Surrogate-model predictions

| Compound | Symmetry | System | Theory | Result |
|---|---|---|---|---|
| HfZrO4 | Pc | Ca_Zr-Sc_Zr pair, an ordered alloy | surrogate HSE06 | neutral complex dissociation energy 0.75 eV |
| wurtzite AlN | - | Li_Al-K_i pair | surrogate HSE06 | pair binding energy (Li_Al(-1) + K_i(+1) → Li_Al–K_i(0)) 1.4 eV |
| monoclinic HfO2 | - | Cu interstitial paired with a H atom at an interstitial site | surrogate HSE06 | binding energy of the +2 complex 0.02 eV |
| zinc-blende InP | - | Ga replacing an In atom next to Mo on the In site | ML-estimated HSE06 | binding energy (positive if they attract) (Ga_In(0) + Mo_In(+3) → Ga_In–Mo_In(+3)) -0.06 eV |